Output of a DFT surrogate for materials that may not exist

Q: What does ML-r2SCAN+rVV10 and r2SCAN give for Ag2PoSe2S [Cc]?
A: The electron polaron mass is 0.39 m₀.

Q: What does ML-r2SCAN give for triclinic BeSe₂O₇ [P1̄]?
A: The electron polaron mass is 1.2 m₀.

Task: estimate the ML-r2SCAN result for tetragonal Be₂SeS [P4̄m2].
Answer: electron polaron mass 0.38 m₀

Q: What does ML-r2SCAN give for Hf3TiGe2N8 [P1]?
A: The electron polaron mass is 2.0 m₀.

Task: estimate the ML-r2SCAN+rVV10 and r2SCAN result for orthorhombic Ba₃GeTeS₄ [Cmcm].
Answer: electron polaron mass 1.0 m₀

Q: What does ML-r2SCAN give for hexagonal K₂B₁₀H₁₀ [P6₄22]?
A: The electron polaron mass is 3.4 m₀.

Q: What does ML-r2SCAN+rVV10 and r2SCAN give for monoclinic SrYBr₅ [P2₁]?
A: The electron polaron mass is 5 m₀.

Task: estimate the ML-r2SCAN result for tetragonal HoBi₂O₄I [P4/mmm].
Answer: electron polaron mass 0.29 m₀

Q: What does ML-r2SCAN+rVV10 and r2SCAN give for orthorhombic Ba₃InAs₃ [Cmce]?
A: The electron polaron mass is 0.5 m₀.

Q: What does ML-r2SCAN give for melilite-type Sr₂MgGe₂O₇?
A: The electron polaron mass is 0.7 m₀.

Q: What does ML-r2SCAN+rVV10 and r2SCAN give for rhombohedral SrSn₃S₄ [R3m]?
A: The electron polaron mass is 0.39 m₀.

Q: What does ML-r2SCAN+rVV10 and r2SCAN give for orthorhombic Ca₂ZnAs₂ [Ibam]?
A: The electron polaron mass is 0.6 m₀.